Properties predicted by machine learning for real and hypothetical materials.

According to ML-GGA-PBEsol, Ti6C5 (space group P-3m1, No. 164) has a B_0 of 215 GPa.
At the ML-r²SCAN, quasi-harmonic to first order level, CrMnSi2 (space group P21, No. 4) shows a direction-averaged linear expansion coefficient α_L(300 K) computed with the r2SCAN functional of 9.7 ppm/K.
At the ML-r²SCAN level, BaCaSn2Te2O12 (space group P21, No. 4) (remark: without LO-TO splitting) shows a maximum zone-center phonon frequency (no LO-TO splitting) of 775 cm^-1.
At the ML-r²SCAN+rVV10 level, cubic GaP (110) on a tetragonal CuInSe2 (110) substrate (remark: this method failed a lab check) shows a W_sep of 1.35 J/m2.
According to ML-r²SCAN, ZnCr4Cd3In4Se12S4 (space group P1, No. 1) (for T = 300 K) has an isotope-pure lattice thermal conductivity (LTC) of 3.5 W/(m K).
According to ML-r²SCANh, AsGaO3 (space group Pna21, No. 33) (remark: without LO-TO splitting) has a maximum zone-center phonon frequency (no LO-TO splitting) of 863 cm^-1.
According to ML-HSE, Ac2Ta3InGa4N12 (space group P-1, No. 2) has a predicted energy band gap of 3.29 eV.
At the ML-r²SCAN level, a (10-2) slab of Ta3NbAl4O8 (space group P21/m, No. 11) shows a work function Φ of 3.88 eV.
According to ML-r²SCAN, Sc3In5Fe2O15 (space group C2/m, No. 12) (remark: without LO-TO splitting) has a maximum zone-center phonon frequency (no LO-TO splitting) of 700 cm^-1.
According to ML-r²SCAN, a (10-1) slab of Mo7C2 (space group P21/c, No. 14) has a work function Φ of 4.08 eV.
According to ML-r²SCAN+rVV10, amorphous In58Cr25Te17 oxide (remark: a learned potential made the glass) has a formation energy of -1.88 eV/atom.
At the ML-GW (G₀W₀@r²SCAN) level, Co2GeS4 (space group Pmn21, No. 31) shows a predicted energy band gap of 1.28 eV.
According to an ML model of the study of a defect (r²SCAN+rVV10, against HSE06's band edges), a chromium atom occupying a cadmium lattice site (Cr_Cd) in Cd4SeS3 (space group Pmn21, No. 31) (remark: further charges may be stable) has a ΔH_f of the defect at E_F = E_VBM + E_g/2 in its most favorable growth limit of 0.98 eV.
According to ML-r²SCAN, ZnCoAs6 (space group C2/m, No. 12) has a ΔE_f of -0.11 eV/atom.
At the ML-r²SCAN level, the (11-20) surface of La3ZnAlS7 (space group P63) (from the bulk band edges) shows an ionization potential (IP) of 4.43 eV.
According to ML-HSE, a (0001) slab of yttria (space group R-3c, No. 167) (from the bulk band edges) has an ionization potential (IP) of 4.89 eV.
According to ML-r²SCAN+rVV10 with HSE06 band edges, a barium atom occupying a cesium lattice site (Ba_Cs) in CsMn2DySeS3 (space group P1, No. 1) (remark: further charges may be stable; 4f levels left out) has a (0/-) acceptor level above the valence band of 2.89 eV.
According to ML-r²SCAN, Pb3Mo deposited on a-SiO2 (remark: a learned potential made the glass; this method failed a lab check) has an effective work function of 3.93 eV.
According to ML-HSE06+SOC, the Cd0.25Mg0.75S0.9375Se0.0625/In0.3125Al0.6875P heterojunction, (001) orientation, at the in-plane lattice constant of GaAs0.9375Sb0.0625 (remark: this method failed a lab check) has a conduction band offset E_c(second layer) − E_c(first layer) of -0.10 eV.
At the ML-r²SCAN+rVV10 level, amorphous Y56Si33Li11 oxide (remark: a learned potential made the glass) shows a formation energy of -3.48 eV/atom.
At the ML-r²SCAN level, the AlAs (001)/TiOs interface shows an interface energy E_int of 1.47 J/m2.
At the ML-r²SCAN level, Mn5Ge3 on InAlAs2(110) shows an interface energy E_int of 2.18 J/m2.
According to ML-HSE, AlIn2Rh9S6O12 (space group R-3m, No. 166) has a predicted energy band gap of 1.85 eV.
According to ML-r²SCAN with HSE06 band edges, N on Al's site in Mg3AlN3 (space group P4/mmm) (in the growth that favours it most) (remark: further charges may be stable) has a midgap formation energy of 5.27 eV.